Properties predicted by machine learning for real and hypothetical materials

## In0.8125Al0.1875P0.875Sb0.125/In0.75Al0.25P on GaAs(001)
ML-HSE06 + SOC results
remark: this method failed a lab check
band offset VBM(In0.8125Al0.1875P0.875Sb0.125) − VBM(In0.75Al0.25P): 0.49 eV

## InxGa1−xAs (x = 0.3125)/GaAs1−xSbx (x = 0.4375), (001) orientation, at the in-plane lattice constant of InP
ML-HSE06 + SOC results
remark: this method failed a lab check
band offset VBM(In0.3125Ga0.6875As) − VBM(GaAs0.5625Sb0.4375): -0.28 eV

## InxAl1−xAs (x = 0.0625)/CdS, (110) orientation, at the in-plane lattice constant of InP
ML-HSE06 + SOC results
remark: this method failed a lab check
band offset VBM(In0.0625Al0.9375As) − VBM(CdS): 1.18 eV

## Si1−xGex (x = 0.65625)/AlxGa1−xAs (x = 0.1875), (110) orientation, at the in-plane lattice constant of Ge
ML-HSE06 + SOC results
remark: this method failed a lab check
band offset VBM(Si0.34375Ge0.65625) − VBM(Al0.1875Ga0.8125As): 0.47 eV

## GaAs1−xSbx (x = 0.625)/AlAs1−xSbx (x = 0.5), (001) orientation, at the in-plane lattice constant of InAs
ML-HSE06 + SOC results
remark: this method failed a lab check
band offset VBM(GaAs0.375Sb0.625) − VBM(AlAs0.5Sb0.5): 0.54 eV

## Al0.125Ga0.875As0.4375Sb0.5625/In0.125Al0.875As0.875P0.125, (001) orientation, at the in-plane lattice constant of InP
ML-HSE06 + SOC results
remark: this method failed a lab check
band offset VBM(Al0.125Ga0.875As0.4375Sb0.5625) − VBM(In0.125Al0.875As0.875P0.125): 0.80 eV

## In0.0625Al0.125Ga0.8125As/In0.1875Al0.0625Ga0.75As0.25P0.75, (001) orientation, at the in-plane lattice constant of GaAs
ML-HSE06 + SOC results
remark: this method failed a lab check
band offset VBM(In0.0625Al0.125Ga0.8125As) − VBM(In0.1875Al0.0625Ga0.75As0.25P0.75): 0.27 eV

## AlP/Ge, (001) orientation, at the in-plane lattice constant of Si
ML-HSE06 + SOC results
remark: this method failed a lab check
band offset VBM(AlP) − VBM(Ge): -1.84 eV

## ZnTe/ZnxMg1−xTe (x = 0.5), (001) orientation, at the in-plane lattice constant of GaSb
ML-HSE06 + SOC results
remark: this method failed a lab check
band offset VBM(ZnTe) − VBM(Zn0.5Mg0.5Te): 0.33 eV

## InxAl1−xAs (x = 0.4375)/Zn0.0625Mg0.9375S0.5Se0.5, (001) orientation, at the in-plane lattice constant of InP
ML-HSE06 + SOC results
remark: this method failed a lab check
band offset VBM(In0.4375Al0.5625As) − VBM(Zn0.0625Mg0.9375S0.5Se0.5): 1.71 eV

## InAs/AlxGa1−xSb (x = 0.6875), (110) orientation, at the in-plane lattice constant of GaAs
ML-HSE06 + SOC results
remark: this method failed a lab check
band offset VBM(InAs) − VBM(Al0.6875Ga0.3125Sb): -0.48 eV

## MgSe1−xTex (x = 0.9375)/HgxCd1−xTe (x = 0.1875), (001) orientation, at the in-plane lattice constant of CdTe
ML-HSE06 + SOC results
remark: this method failed a lab check
band offset VBM(MgSe0.0625Te0.9375) − VBM(Hg0.1875Cd0.8125Te): -0.74 eV

## AlAs/In0.875Al0.125As0.8125P0.1875, (001) orientation, at the in-plane lattice constant of In0.9375Ga0.0625P
ML-HSE06 + SOC results
remark: this method failed a lab check
band offset VBM(AlAs) − VBM(In0.875Al0.125As0.8125P0.1875): -0.37 eV

## InAs1−xPx (x = 0.5625)/InxGa1−xAs (x = 0.8125), (001) orientation, at the in-plane lattice constant of In0.5Al0.5Sb
ML-HSE06 + SOC results
remark: this method failed a lab check
band offset VBM(InAs0.4375P0.5625) − VBM(In0.8125Ga0.1875As): -0.17 eV

## GaSb/Zn0.25Cd0.625Mg0.125S on InAs0.25P0.75(001)
ML-HSE06 + SOC results
remark: this method failed a lab check
band offset VBM(GaSb) − VBM(Zn0.25Cd0.625Mg0.125S): 2.11 eV

## AlxGa1−xAs (x = 0.625)/In0.375Al0.625As0.6875Sb0.3125, (001) orientation, at the in-plane lattice constant of GaAs
ML-HSE06 + SOC results
remark: this method failed a lab check
band offset VBM(Al0.625Ga0.375As) − VBM(In0.375Al0.625As0.6875Sb0.3125): -0.71 eV